Task: estimate the ML-r2SCAN with HSE06 band edges result for Pd on the Ga site in ordered Ga<sub>0.25</sub>Al<sub>0.75</sub>P (#215) (under the most favorable growth conditions for the defect) (remark: further charges may be stable).
Answer: defect formation enthalpy with the Fermi energy at midgap 2.3 eV

Q: What does ML-RPBE give for the (11-20) surface of Sr<sub>2</sub>CaCu<sub>9</sub> (#166)?
A: The DFT (RPBE) adsorption energy for N* is -0.1 eV.

Q: What does ML-r2SCAN give for the (012) surface of YAlCo3FeGe4 (Pmm2)?
A: The surface energy per unit area is 1.5 J/m^2.

Task: estimate the ML-r2SCAN result for Rh in Al at 800 K.
Answer: intergranular segregation free energy -0.5 eV

Q: What does ML-r2SCAN give for Pd<sub>3</sub>InAs<sub>2</sub> (#63)?
A: The ΔE<sub>f</sub> is -0.4 eV atom⁻¹.

Task: estimate the ML-r2SCAN result for Co and Fe on each other's sites in Fe3CoGa (R-3m) (charge: 0).
Answer: energy cost of swapping two nearby atoms 0.0 eV

Task: estimate the ML-r2SCAN+rVV10 result for amorphous N80Mg17P3 oxide (remark: a learned potential made the glass).
Answer: Young's modulus 40 GPa

Q: What does ML-r2SCAN+rVV10 give for VSe<sub>2</sub>Br<sub>2</sub> in bilayer form (remark: this method failed a lab check)?
A: The energy per unit area required to separate the layers is 0.23 J/m^2.

Q: What does ML-r2SCAN give for a neutral vacant O site in ordered Mg<sub>0.5</sub>Zn<sub>0.5</sub>O (#166) (under oxygen-rich conditions)?
A: The E<sub>form</sub> is 5.5 eV.

Q: What does ML-r2SCAN give for MgHfMn<sub>2</sub> (#143)?
A: The Drude plasma energy ħΩ_p is 1.7 eV.

Q: What does an ML model of the study of a defect (r2SCAN, against HSE06's band edges, with one trapped carrier's self-interaction removed) give for B on the Si site in SiC (#160) (remark: further charges may be stable)?
A: The formation energy of the defect with the Fermi level at mid-gap, under growth conditions that favour it is 1.6 eV.

Task: estimate the ML model of the study of adsorption in HSE06+D4 (starting from r2SCAN's structures) result for the (102) surface of ordered WGe<sub>0.5</sub>Si<sub>1.5</sub> (#38).
Answer: CO adsorption energy (HSE06+D4) -2.1 eV

Q: What does ML-r2SCAN+U+rVV10 give for CsLiMnCl<sub>6</sub> (#149)?
A: The CBM effective mass is 10 m_0.

Task: estimate the ML-r2SCAN result for the (0001) surface of Ti<sub>2</sub>ScN (#194).
Answer: surface energy per unit area 1.9 J/m^2

Task: estimate the ML-r2SCAN+rVV10 with HSE06 band edges result for the Ba<sub>2</sub>ZnN<sub>2</sub>(001)/MgAl<sub>2</sub>Se<sub>4</sub>(0001) interface.
Answer: E<sub>v</sub>(Ba<sub>2</sub>ZnN<sub>2</sub>) - E<sub>v</sub>(MgAl<sub>2</sub>Se<sub>4</sub>) 1.6 eV

Q: What does ML-r2SCAN give for Ti<sub>3</sub>TaNi<sub>2</sub> (#123)?
A: The predicted band gap E<sub>g</sub> is 0.0 eV.

Task: estimate the ML-r2SCAN result for a dilute Ga dopant in Pt (#225).
Answer: ΔH<sub>sol</sub> (elemental solute reference) -1.8 eV

Task: estimate the ML-HSE06 result for HoNpTi12P2N6O17 (I-4) (remark: 4f levels left out).
Answer: predicted band gap E<sub>g</sub> 0.9 eV

Q: What does ML-r2SCAN give for Zn2MoO5 (Pnnm)?
A: The CBM effective mass is 2.7 m_0.

Q: What does ML-r2SCAN+rVV10 give for RbBiTe<sub>2</sub> (#166)?
A: The predicted band gap E<sub>g</sub> is 1.4 eV.

Task: estimate the ML-r2SCAN with HSE06 band edges result for Na on Mg's site in MgGa2GeN4 (I-42m) (remark: further charges may be stable).
Answer: ε(0/-) − E<sub>v</sub> 1.0 eV

Task: estimate the ML-r2SCAN and r2SCAN+rVV10 result for FrLi<sub>2</sub>P (#59).
Answer: electronic dielectric constant 5.8

Q: What does ML-DD-RSH-CAM give for V on In's site in K9In2GaAs6 (P63mc) (remark: further charges may be stable)?
A: The ε(+/0) − E<sub>v</sub> is 0.3 eV.

Task: estimate the ML-r2SCAN result for the (11-1) surface of Li12Mg3Ti2Zr7N18 (C2/m).
Answer: surface energy per unit area 1.2 J/m^2